an ML model of a dielectric-dependent hybrid + SOC predicts that the KTaₓNb₁₋ₓO₃ (x = 0.5)–KNbₓSb₁₋ₓO₃ (x = 0.75) heterointerface, pseudomorphic on LaInO₃(001) (remark: this method failed a lab check) has a VBM of the first layer relative to the second layer of 0.1 eV.

ML-r2SCAN meta-GGA predicts that B dissolved in Co (hcp) at 600 K has a segregation free energy at grain boundaries (ΔF_seg) of -1.3 eV.

ML-r2SCAN with hybrid band edges gives a 4H-SiC channel with an a-Zn₀.₆Al₀.₄O₁.₂ dielectric (remark: a learned potential made the glass; this method failed a lab check) a conduction band offset (CBO, barrier for electrons) of -0.8 eV.

ML-r2SCAN+rVV10 with HSE06 band edges gives Cr on Mg's site in MgCr2Se4 [C2/m] (in the growth that favours it most) (remark: further charges may be stable) a defect formation energy with EF halfway between the VBM and CBM of 0.1 eV.

ML-r2SCAN meta-GGA predicts that the (101) surface of Sm2CdGe2 [P4/mbm] has an E_vac − EF of 3.5 eV.

ML-r2SCAN+rVV10 predicts that monolayer MoTe2 on Bi(01-12) has an unrelaxed work of separation W_sep of 0.4 J m⁻².

ML-r2SCAN meta-GGA predicts that BiGaCrO₆ [P-31c] has an intraband plasma frequency of 1.4 eV.

an ML model of a dielectric-dependent hybrid + SOC predicts that the Ba₀.₅Sr₀.₅Zr₀.₂₅Hf₀.₇₅O₃–K₀.₅Ag₀.₅Ta₀.₂₅Nb₀.₇₅O₃ heterointerface, pseudomorphic on La₀.₅Y₀.₅ScO₃(001) (remark: this method failed a lab check) has a CBM of the second layer relative to the first layer of -2.3 eV.